compound & symmetry & functional & R(550 nm) [%] \\
\hline
Ta$_{15}$Cr$_{5}$Se$_{12}$ & P6$_{3}$/mcm & ML-r2SCAN meta-GGA & 47.8 \\